Neural-network predictions for possibly hypothetical materials (not simulated directly):

Mn2O(BO3) (space group P21/c) | ML-HSE06, on the structure from r2SCAN+U | electronic permittivity 4.0
BaMnPtO$_{6}$ (space group R3) | ML-HSE06 hybrid DFT | electronic permittivity 9
Cu$_{2}$MnHfS$_{4}$ (space group P2$_{1}$/m) | ML-r2SCAN+rVV10 and HSE06 | electronic permittivity 7.9
CsRbBe2I3BrCl2 (space group P1) | ML-r2SCAN meta-GGA | electronic permittivity by r2SCAN 2.9